compound  space group  theory  estimated band gap [eV]
C<sub>7</sub>H<sub>6</sub>ClNO<sub>5</sub>  P-1, No. 2  ML-HSE  3.77